Surrogate-model predictions

Compound & System & Functional & Remark & Result \\
\hline
2H-WSe2 & Fe_W-V_W complex & surrogate HSE06 & shallow levels aren't counted & transition level for -1/-2 relative to the VBM 0.97 eV \\
wurtzite GaN & As on Ga's site next to a vacancy of Ga & estimated HSE06 & shallow levels aren't counted & ε(+1/0) referenced to the valence band edge 1.11 eV \\
beta-Ga2O3 & nearest-neighbour pair of C on the O sublattice and Mo on the Ga sublattice & surrogate HSE06 & shallow levels aren't counted & +1/0 ionization level above the VBM 2.9 eV \\
wurtzite BeO & extra, interstitial Cr atom beside the Be vacancy & surrogate HSE06 & shallow levels aren't counted & -1/-2 thermodynamic level (from VBM) 7.87 eV \\